* MoNO3 (space group C2/m): ML-r2SCANh electronic part of the relative permittivity (ε<sub>el</sub>) 4.59
* Ce (111)/LiCl (110) stack: ML-r2SCAN+rVV10 with HSE06 band edges n-SBH 2.45 eV
* monoclinic P<sub>2</sub>H<sub>6</sub>N<sub>4</sub>S<sub>2</sub> (space group C2/c): ML-r2SCAN+rVV10 enthalpy of formation -0.39 eV atom⁻¹
* Cu (100) (Fm-3m)/BaSnO<sub>3</sub> (100) (Pm-3m): ML-r2SCAN+rVV10 with HSE06 band edges (remark: this method failed a lab check) n-SBH -0.24 eV
* amorphous SiO<sub>2</sub>/HfO<sub>2</sub> with a mixed-oxide dipole layer (75% B, 25% Nd): ML-DFT-r2SCAN (remark: a learned potential made the glass; this method failed a lab check; the HfO2 is largely crystalline) threshold voltage shift -0.312 V
* orthorhombic Al<sub>2</sub>Co<sub>3</sub>B<sub>2</sub> (space group Cmmm): ML-r2SCAN+rVV10 shear modulus G 120 GPa
* TaB<sub>2</sub> (0001) (P6/mmm)/LaSn<sub>3</sub> (100) (Pm-3m) stack: ML-r2SCAN+rVV10 (remark: this method failed a lab check) work of interfacial separation 3.25 J/m2
* AuSn (10-11) (P6<sub>3</sub>/mmc)/SrAs (10-10) (P-62m): ML-r2SCAN+rVV10 with HSE06 band edges (remark: this method failed a lab check) n-SBH 0.04 eV
* triclinic Cr<sub>3</sub>Tl<sub>8</sub>ScLi<sub>4</sub>O<sub>24</sub> (space group P1): ML-DFT-HSE06 predicted E<sub>gap</sub> 1.70 eV
* MgB<sub>2</sub> (10-11) (P6/mmm)/GeSb<sub>2</sub>Te<sub>4</sub> (0001) (R-3m): ML-r2SCAN+rVV10 with HSE06 band edges (remark: this method failed a lab check) n-SBH -0.17 eV
* Te-Ge-Si glass (36 at.% Ge and 15 at.% Si, balance Te): an ML model of a learned potential mass density ρ<sub>m</sub> 4.88 g/cm^3
* Co3N2 (space group I4/mmm): ML-DFT-PBEsol intrinsic resistivity at 300 K 26.7 micro-ohm cm
* As-Ti glass (48 at.% Ti, balance As): ML-r2SCAN+rVV10 (remark: a learned potential made the glass) tensile modulus 95 GPa
* a-LaSe<sub>1.09</sub>N<sub>0.27</sub>/GaN interface: ML-r2SCAN with hybrid band edges (remark: a learned potential made the glass; this method failed a lab check) band offset CBM(La<sub>1</sub>Se<sub>1.09</sub>N<sub>0.27</sub>) − CBM(GaN) 0.81 eV
* RbNaMoS4 (space group P21/m): ML-r2SCAN+rVV10 (remark: without LO-TO splitting) ω<sub>max</sub>(Γ) 496 cm^-1
* BaF<sub>2</sub> (111) (Fm-3m)/BN (100) (F-43m) heterojunction: ML-r2SCAN+rVV10 with HSE06 band edges band offset VBM(BaF<sub>2</sub>) − VBM(BN) -4.60 eV